Surrogate-model predictions

orthorhombic Al$_{4}$CO$_{4}$(010) on a trigonal Te(10$\bar{1}$0) substrate by ML-predicted r2SCAN+rVV10 => interfacial work of separation 0.36 J m-2
Fm-3m PtIn2(111) on Im-3m W(110) by ML-predicted r2SCAN+rVV10 => interfacial work of separation 2.79 J m-2
tetragonal CuAl$_{2}$(211) on a L12 NbRh$_{3}$(110) substrate by ML-predicted r2SCAN+rVV10 => interfacial work of separation 4.93 J m-2
tetragonal WSi$_{2}$(101) on a tetragonal HfH$_{2}$(112) substrate by ML-predicted r2SCAN+rVV10 => interfacial work of separation 2.68 J m-2
P63/mmc Nb2GaC(10-10) on P42/mnm SnO2(110) by ML-predicted r2SCAN+rVV10 (remark: this method failed a lab check: work of separation) => interfacial work of separation 1.96 J m-2
monoclinic Ni$_{3}$Sn$_{4}$(001) on a hexagonal La(0001) substrate by ML-predicted r2SCAN+rVV10 => interfacial work of separation 2.49 J m-2
P63/mcm Nb5N6(10-10) on I4/mmm Ca4Sb2O(001) by ML-predicted r2SCAN+rVV10 (remark: this method failed a lab check: work of separation) => interfacial work of separation 1.85 J m-2
R-3m PtCoO2(01-12) on Fm-3m Th(110) by ML-predicted r2SCAN+rVV10 => interfacial work of separation 3.5 J m-2
Fm-3m Rh(100) on P63/mcm Zr5Si3(0001) by ML-predicted r2SCAN+rVV10 => interfacial work of separation 5.1 J m-2
Pm-3m YbPd(111) on P4/mmm MnPt(101) by ML-predicted r2SCAN+rVV10 => interfacial work of separation 2.79 J m-2
tetragonal CuAl$_{2}$(101) on a cubic YMg(100) substrate by ML-predicted r2SCAN+rVV10 => interfacial work of separation 2.64 J m-2
Pm-3m PrB6(111) on P63/mmc Mo2GaC(0001) by ML-predicted r2SCAN+rVV10 => interfacial work of separation 4.01 J m-2